Machine-learning estimates, not calculations

{"formula": "2H-AlN", "case": "interstitial H beside a Sb_Al substitution", "xc": "ML-estimated HSE06", "remark": "shallow levels aren't counted", "ε(0/-1) − E_V [eV]": 4.32}
{"formula": "rhombohedral LaAlO3", "case": "nearest-neighbor pair of Ca substituting for Al and Ag replacing an Al atom", "xc": "surrogate HSE06", "remark": "shallow levels aren't counted", "ε(+1/0) − E_V [eV]": 0.52}
{"formula": "zinc-blende AlAs", "case": "W_Al substitutional defect as a nearest neighbour of the Si-on-Al substitution", "xc": "ML-estimated HSE06", "remark": "shallow levels aren't counted", "transition level above valence band (+3/+2) [eV]": 0.26}
{"formula": "hexagonal La2O3", "sg": "P-3m1", "case": "Si substituting for O beside substitutional C on the O sublattice", "xc": "surrogate HSE06", "remark": "shallow levels aren't counted", "0/-1 charge-state transition energy above the VBM [eV]": 3.87}
{"formula": "C-type Sc2O3", "case": "Na occupying one Sc site with S substituting for O as its nearest neighbour", "xc": "surrogate HSE06", "remark": "shallow levels aren't counted", "location of ε(+4/+2) above the valence band edge [eV]": 0.89}
{"formula": "ZrSiO4", "sg": "I41/amd", "case": "fluorine on the oxygen site paired with substitutional tin on the silicon sublattice", "xc": "surrogate HSE06", "remark": "shallow levels aren't counted", "position of the -1/-3 level above the VBM [eV]": 6.23}
{"formula": "quartz-type GeO2", "case": "P on Ge's site next to interstitial Fe", "xc": "ML-HSE06", "remark": "shallow levels aren't counted", "transition level above valence band (+2/+1) [eV]": 2.87}
{"formula": "cubic Y2O3", "sg": "Ia-3", "case": "1NN complex of Ca on the Y sublattice with Se at a site normally held by O", "xc": "ML-estimated HSE06", "remark": "shallow levels aren't counted", "ε(+4/+3) referenced to the valence band edge [eV]": 0.11}
{"formula": "sphalerite-type CdTe", "case": "Fe_i interstitial beside a Re_Cd substitution", "xc": "surrogate HSE06", "remark": "shallow levels aren't counted", "+2/+1 thermodynamic level (from VBM) [eV]": 0.58}
{"formula": "2H-MoS2", "sg": "P63/mmc", "case": "vacancy of S next to interstitial K", "xc": "surrogate HSE06", "remark": "shallow levels aren't counted", "E(0/-1) − E_VBM [eV]": 0.96}
{"formula": "4H-SiC", "case": "extra, interstitial oxygen atom beside substitutional zinc on the carbon sublattice", "xc": "surrogate HSE06", "remark": "shallow levels aren't counted", "ε(0/-1) referenced to the valence band edge [eV]": 1.67}
{"formula": "cubic BAs", "sg": "F-43m", "case": "Lu_B-V_B pair", "xc": "ML-estimated HSE06", "remark": "shallow levels aren't counted", "position of the +1/0 level above the VBM [eV]": 0.07}
{"formula": "baddeleyite-type HfO2", "case": "1NN complex of one Na atom in place of a host Hf atom with a single Zr atom replacing Hf", "xc": "ML-estimated HSE06", "remark": "shallow levels aren't counted", "ε(-1/-3) referenced to the valence band edge [eV]": 1.63}
{"formula": "cuprite Cu2O", "case": "Ta_Cu-O_i complex", "xc": "ML-HSE06", "remark": "shallow levels aren't counted", "+1/0 charge-state transition energy above the VBM [eV]": 0.66}
{"formula": "low quartz (SiO2)", "case": "Se_O substitutional defect next to Al on the Si sublattice", "xc": "estimated HSE06", "remark": "shallow levels aren't counted", "+1/0 ionization level above the VBM [eV]": 2.07}
{"formula": "beta-Ga2O3", "sg": "C2/m", "case": "nearest-neighbour configuration of H at an interstitial site and a single Na atom replacing Ga", "xc": "ML-estimated HSE06", "remark": "shallow levels aren't counted", "0/-1 thermodynamic level (from VBM) [eV]": 1.08}
{"formula": "bixbyite In2O3", "sg": "Ia-3", "case": "Be on In's site next to Sc on In's site", "xc": "ML-HSE06", "remark": "shallow levels aren't counted", "transition level above valence band (0/-1) [eV]": 1.24}
{"formula": "bulk 2H-WS2", "case": "substitutional Al on the W site next to a single Zn atom replacing W", "xc": "estimated HSE06", "remark": "shallow levels aren't counted", "E(-1/-2) − E_VBM [eV]": 0.59}
{"formula": "orthorhombic Si2N2O", "case": "Na_Si-Ta_Si pair", "xc": "ML-estimated HSE06", "remark": "shallow levels aren't counted", "-1/-2 ionization level above the VBM [eV]": 2.58}
{"formula": "alpha-Al2O3", "sg": "R-3c", "case": "Al vacancy beside Be substituting for Al", "xc": "estimated HSE06", "remark": "shallow levels aren't counted", "+2/+1 ionization level above the VBM [eV]": 0.7}
{"formula": "fluorite CaF2", "case": "single Cd atom replacing Ca paired with substitutional S on the F site at nearest-neighbour distance", "xc": "surrogate HSE06", "remark": "shallow levels aren't counted", "transition level above valence band (+3/+1) [eV]": 2.44}
{"formula": "GaSb", "case": "complex of an interstitial vanadium atom and an interstitial Na atom", "xc": "ML-predicted HSE06", "remark": "shallow levels aren't counted", "(2+/+) level relative to the valence band maximum [eV]": 0.4}
{"formula": "monoclinic ZrO2", "case": "W_Zr-F_i pair", "xc": "ML-estimated HSE06", "remark": "shallow levels aren't counted", "transition level above valence band (+1/0) [eV]": 3.15}
{"formula": "wurtzite GaN", "case": "nearest-neighbour pair of Ge substituting for Ga and one Li atom in an interstitial position", "xc": "surrogate HSE06", "remark": "shallow levels aren't counted", "ε(+2/0) referenced to the valence band edge [eV]": 3.19}
{"formula": "C", "sg": "Fd-3m", "case": "Al_C-Ga_C pair", "xc": "estimated HSE06", "remark": "shallow levels aren't counted", "transition level above valence band (+1/0) [eV]": 0.74}
{"formula": "CuAu-I ordered InGaAs2", "case": "Ag in place of one Ga atom next to an Al_In substitution, an ordered alloy", "xc": "ML-predicted HSE06", "remark": "shallow levels aren't counted", "energy of the 0/-1 transition above the valence band top [eV]": 0.13}
{"formula": "silicon", "case": "Te on Si's site next to interstitial Co", "xc": "ML-HSE06", "remark": "shallow levels aren't counted", "transition level above valence band (+2/+1) [eV]": 0.33}
{"formula": "HfZrO4", "sg": "Pc", "case": "Ag substituting for Zr next to Mg on the Zr site, an ordered alloy", "xc": "surrogate HSE06", "remark": "shallow levels aren't counted", "location of ε(+1/0) above the valence band edge [eV]": 0.58}
{"formula": "tetragonal SrTiO3", "case": "Mn_Ti-W_Sr complex", "xc": "estimated HSE06", "remark": "shallow levels aren't counted", "ε(-1/-2) above the valence band maximum [eV]": 3.36}
{"formula": "HfSiO4", "sg": "I41/amd", "case": "Al on Si's site next to Nb on Hf's site", "xc": "estimated HSE06", "remark": "shallow levels aren't counted", "ε(0/-1) referenced to the valence band edge [eV]": 4.17}
{"formula": "β-Si3N4", "case": "Ga on the N sublattice with substitutional O on the N site as its nearest neighbour", "xc": "estimated HSE06", "remark": "shallow levels aren't counted", "0/-1 level, VBM-referenced [eV]": 3.63}
{"formula": "zinc-blende GaAs", "case": "Hf_Ga-Te_As complex", "xc": "surrogate HSE06", "remark": "shallow levels aren't counted", "(+2/0) level measured from the valence band maximum [eV]": 1.21}